formula, functional, remark, predicted Eg (Tauc) [eV]
amorphous Ag80Ga12W5Y3 oxide, ML-r²SCAN with HSE06's shift, a learned potential made the glass; this method failed a lab check, 2.1